Output of a DFT surrogate for possibly hypothetical materials (not calculations).

crystal  space group  functional  refractive index along the c axis at 589 nm
K3TaTe3S  R3m  ML-r2SCAN+rVV10 shifted to the HSE06 gap  2.62
trigonal Ag1 F6 Sb1 Zn1  P3̄1c  ML-r2SCAN shifted to the HSE06 gap  1.65
As4Se3Te  R3  ML-r2SCAN+rVV10 shifted to the HSE06 gap  4.19
tetragonal I4 O1 U1  I4/m  ML-r2SCAN+rVV10 shifted to the HSE06 gap  2.92
orthorhombic Lu6 O13 Ra4  Iba2  ML-r2SCAN shifted to the HSE06 gap  1.99
H4UO5  P-4m2  ML-r2SCAN shifted to the HSE06 gap  1.80
tetragonal Cl19 Ga3 Pb5  I4cm  ML-r2SCAN shifted to the HSE06 gap+SOC  2.01
tetragonal B6 Ba5 Br2 O19 Ti3  I4/m  ML-r2SCAN+rVV10 shifted to the HSE06 gap  1.96
tetragonal KMgH₅C₁₀IN₇  I4₁/acd  ML-r2SCAN shifted to the HSE06 gap+SOC  1.74
triclinic Np1 O3 Pa1 Pb1 Pd2 S3  P1̄  ML-r2SCAN+rVV10 shifted to the HSE06 gap  3.41
triclinic Cl10 Cs2 Gd1 In3 K2  P1̄  ML-r2SCAN+rVV10 shifted to the HSE06 gap  1.82
KCa2Nb3O10  P-1  ML-r2SCAN shifted to the HSE06 gap  2.05